- (100)-oriented orthorhombic RbLuTi2O6 surface (Pmc2_1): ML-DFT-r2SCAN ionization energy 3.66 eV
- (10-10)-oriented hexagonal Ag3Nb7O19 surface (P6_3/m): ML-DFT-r2SCAN ionization energy 6.58 eV
- (0001)-oriented rhombohedral BiMgTe3 surface (R-3): ML-r²SCAN+rVV10 ionization energy 5.57 eV
- monoclinic Ba(N3)2 (barium azide) (P2_1/m), (001) facet: ML-r²SCAN+rVV10 ionization energy 6.11 eV
- (001)-oriented triclinic Sc2TiCl5 surface (P-1): ML-r²SCAN+rVV10 ionization energy 4.05 eV
- (010)-oriented triclinic Sr3ZrO5 surface (P1): ML-DFT-r2SCAN ionization energy 3.88 eV
- GeAs2PbS14 (R32), (01-12) surface: ML-r²SCAN+rVV10 ionization energy 5.90 eV
- SrGeN2 (P21/c), (100) surface: ML-DFT-r2SCAN ionization energy 2.76 eV
- (001)-oriented tetragonal Ba2ZnF6 surface (I4/mmm): ML-DFT-r2SCAN ionization energy 6.46 eV
- NaSrCaGeO4F (Fmmm), (111) surface: ML-DFT-r2SCAN ionization energy 5.19 eV
- (01-15)-oriented rhombohedral Sr2SeI2 surface (R-3m): ML-r²SCAN+rVV10 ionization energy 5.59 eV
- (001)-oriented orthorhombic Sn3O2Se surface (Cmcm): ML-DFT-r2SCAN ionization energy 4.93 eV
- orthorhombic BaSeO4 (barium selenate) (Pbam), (021) facet: ML-r²SCAN+rVV10 ionization energy 7.22 eV
- NaCdTiNbO6 (Pc), (120) surface: ML-DFT-r2SCAN ionization energy 6.52 eV
- NaMgSb (P63/mmc), (11-24) surface: ML-DFT-r2SCAN ionization energy 4.04 eV
- (121)-oriented tetragonal Li2AlBS3O surface (I-4): ML-DFT-r2SCAN ionization energy 5.85 eV
- (110)-oriented tetragonal H2Mg2O3 surface (I4mm): ML-DFT-r2SCAN ionization energy 5.66 eV
- CaSnBr2F2 (P4mm), (112) surface: ML-DFT-r2SCAN ionization energy 6.15 eV
- (11-20)-oriented rhombohedral CdInSbS surface (R3m): ML-DFT-r2SCAN ionization energy 5.04 eV
- (001)-oriented monoclinic Cu2Ta2O7 surface (C2/m): ML-DFT-r2SCAN ionization energy 6.92 eV
- (112)-oriented tetragonal ordered Mg0.5Cd0.5Se surface (P-4m2): ML-r²SCAN+rVV10 ionization energy 6.26 eV
- (010)-oriented orthorhombic Ca2Ga2O5 surface (Cccm): ML-DFT-r2SCAN ionization energy 6.17 eV
- rhombohedral YBO3 (yttrium borate) (R-3c), (10-14) facet: ML-DFT-r2SCAN ionization energy 6.36 eV
- (110)-oriented tetragonal RbLi2PS4 surface (I-42m): ML-r²SCAN+rVV10 ionization energy 4.97 eV